| compound | symmetry | case | functional | remark | result |
|---|---|---|---|---|---|
| Sn3P4 | R-3m | - | ML-r²SCAN+rVV10 | - | Drude plasma frequency 2.70 eV |
| Ni5Pt4 | I4/mmm | - | ML-r²SCAN+rVV10 | - | G 97 GPa |
| Sr2BN2Cl | Pnma | - | ML-r2SCAN | - | hole effective mass 3.03 m₀ |
| Mo(110) on WO3(001) (monoclinic tungsten trioxide structure) | - | - | ML-r²SCAN+rVV10 with HSE06 band edges | - | n-type SBH 0.07 eV |
| La3Mg2GaSO7 | Pnnm | - | ML-r2SCAN | - | electronic part of the relative permittivity (ε_el) 4.51 |
| TlPrMo2O8 | P4/nnc | (100) surface | ML-r2SCAN | - | surface energy σ 0.38 J m-2 |
| Cu4OsN | P-6m2 | - | ML-r2SCAN | - | predicted VBM–CBM gap 0.00 eV |
| aluminum silicon titanium oxynitride glass (Si/(Al+Si+Ti) = 0.44, Ti/(Al+Si+Ti) = 0.04, N/(N+O) = 0.37) | - | - | ML-r2SCAN | a learned potential made the glass | ΔE_form -2.27 eV per atom |
| MgSe/Al0.5625Ga0.4375As0.4375Sb0.5625 on InP(001) | - | - | ML-HSE06 + SOC | this method failed a lab check | band offset VBM(MgSe) − VBM(Al0.5625Ga0.4375As0.4375Sb0.5625) -2.16 eV |
| amorphous SiO2/HfO2 with a mixed-oxide dipole layer (75% Be, 25% Pr) | - | - | ML-r2SCAN | a learned potential made the glass; this method failed a lab check; the HfO2 is largely crystalline | Vth change -0.154 V |
| K3Ca2MgFeAs4 | Cm | - | ML-r²SCAN and r²SCAN+rVV10 | - | electronic part of the relative permittivity (ε_el) 7.18 |
| YPt5Si2 | Immm | - | ML-r2SCAN | - | Drude plasma frequency 3.87 eV |